A fitted model's guesses for known or invented materials (not simulated directly):

Ac4Ge2C [I4/mmm] by ML-HSE06 -> estimated E_gap 0.00 eV
monolayer HfS2 on Ir(110) by ML-r²SCAN+rVV10 with HSE06 band edges (remark: this method failed a lab check) -> E_c − E_F at the interface 0.60 eV
La₂Mg₂AlInS₈ [Imma] by ML-r2SCAN -> CBM effective mass 0.36 m₀
Ca₅Ti₂Sb₆ [Pbam], Ti interstitial, in the growth regime where the defect forms most readily by ML-r²SCAN+rVV10 with HSE06 band edges (remark: further charges may be stable) -> ΔH_f (E_F = E_VBM + E_g/2) 1.30 eV
CsYMgTe3 [Cmcm] by ML-r²SCAN+rVV10 (remark: without LO-TO splitting) -> highest Γ-point phonon frequency 281 cm⁻¹
BaSr₂V₂O₈ [R3̄m], antisite Sr on the vanadium sublattice by ML-HSE06 (remark: further charges may be stable) -> (0/-) acceptor level above the valence band 2.46 eV
β-Al1.5Ga0.5O3/β-Al0.75In0.25GaO3 on β-Al0.25Ga1.75O3(−201) by an ML model of a dielectric-dependent hybrid + SOC (remark: this method failed a lab check) -> barrier height for holes going from β-Al₁.₅Ga₀.₅O₃ to β-Al₀.₇₅In₀.₂₅GaO₃ -0.44 eV
Sc₂Hf₂O₇ [P1̄] by ML-HSE06 -> estimated E_gap 5.82 eV
Al4C2N [R-3m] by ML-r2SCAN -> shear modulus of elasticity 114 GPa
Mn₂Au₅As₃ [Fmmm] by ML-r²SCAN+rVV10 -> estimated E_gap 0.00 eV
Zr₈Zn₆Hg₆Au₃ [R3] by ML-r2SCAN -> estimated E_gap 0.00 eV
bilayer Ca(OH)₂(H₂O) by ML-r²SCAN+rVV10 (remark: this method failed a lab check) -> energy per unit area required to separate the layers 0.580 J m-2
Y₃B₅O₁₂ [Ia3̄d] by ML-r2SCAN -> low-frequency dielectric constant 10.1
LaCuMgSe₃ (010) surface [P2₁/m], from the bulk band edges by ML-HSE06 -> VBM depth below vacuum 5.01 eV
Bi₃Ta/HfO₂ interface by ML-r2SCAN (remark: a learned potential made the glass; this method failed a lab check) -> eWF 4.35 eV
C₁₃H₁₆N₄OS (100) surface [P1̄], from the bulk band edges by ML-r2SCAN -> VBM depth below vacuum 5.30 eV
SrZrO3/AgNbO3 on KNbO3(001) by an ML model of a dielectric-dependent hybrid + SOC (remark: this method failed a lab check) -> barrier height for electrons going from SrZrO₃ to AgNbO₃ -2.42 eV
Y(OH)F₂·H₂O (010) surface [Cm] by ML-r²SCAN+rVV10 -> specific surface energy 0.69 J m-2
HfPt₄Zn₃ [I4/mmm] by ML-r2SCAN -> enthalpy of formation -0.81 eV/atom
Na₄CdP₂ [Cc] by ML-r²SCAN+rVV10 -> shear modulus of elasticity 18.7 GPa
PuInPt (107) surface [I4₁/amd] by ML-r²SCAN+rVV10 -> specific surface energy 1.32 J m-2
Ge–Al₀.₆B₀.₄O₁.₅ interface by ML-r²SCAN with hybrid band edges (remark: a learned potential made the glass; this method failed a lab check) -> ΔE_c (Al₀.₆B₀.₄O₁.₅ relative to Ge) 3.69 eV
Cu7Ag [Cmmm], (151) surface by ML-r2SCAN -> E_vac − E_F 4.53 eV
La₂Cd₂SbAsO₂ [P4mm] by ML-HSE06 -> estimated E_gap 1.34 eV
La₂Ga₂Si [Cmcm] by ML-r2SCAN -> shear modulus of elasticity 48.5 GPa
β-Al₀.₇₅Ga₁.₂₅O₃/β-Al₀.₅In₀.₂₅Ga₁.₂₅O₃ heterostructure on a (001) β-AlGaO₃ substrate by an ML model of a dielectric-dependent hybrid + SOC (remark: this method failed a lab check) -> barrier height for holes going from β-Al₀.₇₅Ga₁.₂₅O₃ to β-Al₀.₅In₀.₂₅Ga₁.₂₅O₃ -0.18 eV
amorphous Ag₈₉Ga₁₁ by ML-r²SCAN+rVV10 (remark: a learned potential made the glass) -> density 8.47 g cm⁻³
Hf₂Th₃GeN₈ [P6̄] by ML-HSE06 -> estimated E_gap 1.83 eV
Ba2ZnO3 [Immm], Ba migration by the interstitial mechanism, charge: 2, path: the easiest by ML-r²SCAN on a learned potential's paths -> migration energy barrier 0.75 eV
Cs2Te [Fm-3m], (210) surface, from the bulk band edges by ML-HSE06 -> VBM depth below vacuum 3.74 eV
Ca2TaMnCrSnO9 [I4/m] by ML-r²SCAN+U -> m_h* 5.0 m₀
BaMn₂(P₂O₇)₂ [P1̄] by ML-r²SCAN+U and HSE06 -> low-frequency dielectric constant 7.6